Predictions of a model fitted to DFT for possibly hypothetical materials (not first-principles results)

ML-r2SCAN predicts that K6Si2O7 (P21/c) (remark: without LO-TO splitting) has a maximum zone-center phonon frequency (no LO-TO splitting) of 984 cm⁻¹. ML-r2SCANh gives C9Ca14F24N18Ra7 (P1) (remark: without LO-TO splitting) a maximum zone-center phonon frequency (no LO-TO splitting) of 2220 cm⁻¹. ML-r2SCAN+rVV10 predicts that GeSe4Sr2 (P-1) (remark: without LO-TO splitting) has a maximum zone-center phonon frequency (no LO-TO splitting) of 294 cm⁻¹. ML-r2SCAN gives the lanthanum rubidium oxide LaRbO2 (Immm) (remark: without LO-TO splitting) a maximum zone-center phonon frequency (no LO-TO splitting) of 396 cm⁻¹. ML-r2SCAN predicts that SrZnZr2N4 (Cmcm) (remark: without LO-TO splitting) has a maximum zone-center phonon frequency (no LO-TO splitting) of 764 cm⁻¹. ML-r2SCAN predicts that NNa3O3W (Imm2) (remark: without LO-TO splitting) has a maximum zone-center phonon frequency (no LO-TO splitting) of 1024 cm⁻¹. ML-r2SCAN predicts that K2Tl2GaPdF13 (Cmc21) (remark: without LO-TO splitting) has a maximum zone-center phonon frequency (no LO-TO splitting) of 587 cm⁻¹. ML-r2SCAN+U gives the titanium iron nickel oxide Ti4Fe3NiO12 (P1) (remark: without LO-TO splitting) a maximum zone-center phonon frequency (no LO-TO splitting) of 717 cm⁻¹. ML-r2SCAN+U predicts that Mn3Te2Mo3Pb3O24 (P-1) (remark: without LO-TO splitting) has a maximum zone-center phonon frequency (no LO-TO splitting) of 930 cm⁻¹. ML-r2SCAN gives PRbS4Si (P21/c) (remark: without LO-TO splitting) a maximum zone-center phonon frequency (no LO-TO splitting) of 655 cm⁻¹. ML-r2SCAN gives LiSrAlN2 (P21/c) (remark: without LO-TO splitting) a maximum zone-center phonon frequency (no LO-TO splitting) of 712 cm⁻¹. ML-r2SCANh gives Li7NbO6 (R3) (remark: without LO-TO splitting) a maximum zone-center phonon frequency (no LO-TO splitting) of 757 cm⁻¹. ML-r2SCAN predicts that BaHf2NbN5 (Cc) (remark: without LO-TO splitting) has a maximum zone-center phonon frequency (no LO-TO splitting) of 843 cm⁻¹. ML-r2SCAN gives the francium silver fluoride Fr4Ag3F14 (P3) (remark: without LO-TO splitting) a maximum zone-center phonon frequency (no LO-TO splitting) of 566 cm⁻¹. ML-r2SCAN+U predicts that CaCrLaO6W (Pc) (remark: without LO-TO splitting) has a maximum zone-center phonon frequency (no LO-TO splitting) of 748 cm⁻¹. ML-r2SCAN+rVV10 gives C4H10S2FeN2 (C2/c) (remark: without LO-TO splitting) a maximum zone-center phonon frequency (no LO-TO splitting) of 3383 cm⁻¹. ML-r2SCAN predicts that LaSnSbO6 (P-31c) (remark: without LO-TO splitting) has a maximum zone-center phonon frequency (no LO-TO splitting) of 684 cm⁻¹. ML-r2SCAN gives the lanthanum copper cadmium arsenide LaCuCdAs2 (P3m1) (remark: without LO-TO splitting) a maximum zone-center phonon frequency (no LO-TO splitting) of 189 cm⁻¹. ML-r2SCAN predicts that the thallium iron tin sulfide Tl3Fe2Sn5S10 (P1) (remark: without LO-TO splitting) has a maximum zone-center phonon frequency (no LO-TO splitting) of 343 cm⁻¹. ML-r2SCANh predicts that the gadolinium magnesium hafnium oxide Gd2MgHfO6 (P21/m) (remark: without LO-TO splitting) has a maximum zone-center phonon frequency (no LO-TO splitting) of 725 cm⁻¹. ML-r2SCAN predicts that IS3ScSr2 (P4/nmm) (remark: without LO-TO splitting) has a maximum zone-center phonon frequency (no LO-TO splitting) of 381 cm⁻¹. ML-r2SCAN predicts that Mg(OH)2 (P212121) (remark: without LO-TO splitting) has a maximum zone-center phonon frequency (no LO-TO splitting) of 3763 cm⁻¹. ML-r2SCAN predicts that the strontium gallium ruthenium oxide Sr4GaRuO8 (Cmmm) (remark: without LO-TO splitting) has a maximum zone-center phonon frequency (no LO-TO splitting) of 778 cm⁻¹. ML-r2SCAN+rVV10 predicts that Ag3As17B3Cs3K6 (P-1) (remark: without LO-TO splitting) has a maximum zone-center phonon frequency (no LO-TO splitting) of 700 cm⁻¹. ML-r2SCAN predicts that Ca6La2Al4O15 (Cc) (remark: without LO-TO splitting) has a maximum zone-center phonon frequency (no LO-TO splitting) of 835 cm⁻¹. ML-r2SCAN+rVV10 gives La2In12Ag2Se12S7 (Cm) (remark: without LO-TO splitting) a maximum zone-center phonon frequency (no LO-TO splitting) of 322 cm⁻¹. ML-r2SCAN0 predicts that Ge4O9Tl2 (P212121) (remark: without LO-TO splitting) has a maximum zone-center phonon frequency (no LO-TO splitting) of 957 cm⁻¹. ML-r2SCAN gives Be2O8Te3 (C2/c) (remark: without LO-TO splitting) a maximum zone-center phonon frequency (no LO-TO splitting) of 920 cm⁻¹. ML-r2SCAN predicts that Ba3As2P4O16 (C2/c) (remark: without LO-TO splitting) has a maximum zone-center phonon frequency (no LO-TO splitting) of 1238 cm⁻¹. ML-r2SCAN gives Cu3MoO6 (Pa-3) (remark: without LO-TO splitting) a maximum zone-center phonon frequency (no LO-TO splitting) of 835 cm⁻¹. ML-r2SCAN gives the potassium actinium tungsten oxide KAcW2O8 (C2/c) (remark: without LO-TO splitting) a maximum zone-center phonon frequency (no LO-TO splitting) of 927 cm⁻¹. ML-r2SCAN gives the titanium niobium silicide TiNbSi4 (F222) (remark: without LO-TO splitting) a maximum zone-center phonon frequency (no LO-TO splitting) of 433 cm⁻¹.